Compound & Theory & Remark & Electron barrier [eV] \\
\hline
monolayer GeS on ZrSiS & ML-r2SCAN+rVV10 with HSE06 band edges & this method failed a lab check & 1.6 \\
monolayer BiOI on WSi2(110) & ML-r2SCAN+rVV10 with HSE06 band edges & this method failed a lab check & -0.6 \\
monolayer SnSe on Pb(111) & ML-r2SCAN+rVV10 with HSE06 band edges & this method failed a lab check & 0.6 \\
1L-SnS/Zn (10-10) & ML-r2SCAN+rVV10 with HSE06 band edges & this method failed a lab check & 0.9 \\
1L-SnS/VTe2 & ML-r2SCAN+rVV10 with HSE06 band edges & this method failed a lab check & 1.6 \\
1L-PtS2/MoSi2 (110) & ML-r2SCAN+rVV10 with HSE06 band edges & this method failed a lab check & 1.0 \\
1L-WSi2N4/Ca2N & ML-r2SCAN+rVV10 with HSE06 band edges & this method failed a lab check & 0.2 \\
1L-WSi2N4/Ta2Se & ML-r2SCAN+rVV10 with HSE06 band edges & this method failed a lab check & 0.8 \\
1L-MoS2/V (110) & ML-r2SCAN+rVV10 with HSE06 band edges & this method failed a lab check & 0.9 \\
monolayer PbI2 on RuO2(110) & ML-r2SCAN+rVV10 with HSE06 band edges & this method failed a lab check & 1.2 \\
1L-arsenene/Co (10-10) & ML-r2SCAN+rVV10 with HSE06 band edges & this method failed a lab check & 0.8 \\
1L-WSe2/Hf (0001) & ML-r2SCAN+rVV10 with HSE06 band edges & this method failed a lab check & 0.7 \\